- monoclinic SrCuB2O5 in C2: ML-r2SCAN+U+rVV10 formation energy per atom -2.47 eV/atom